Predictions of a model fitted to DFT for known or invented materials (not simulated directly)

According to ML-r2SCAN shifted to the HSE06 gap, BaSi2Te5 [Fd-3m] has an onset of direct absorption at 10 per μm of 2.4 eV. At the ML-r2SCAN+rVV10 level, vanadium disilicide (11−21) with a gold(111) overlayer shows a spacing of 2.0 Å.